Machine-learning estimates, not calculations

ML-predicted r2SCAN+rVV10 gives Im-3m Mo(110) on P213 PtAl(111) a work of separation (WoS) of 4.11 J/m^2.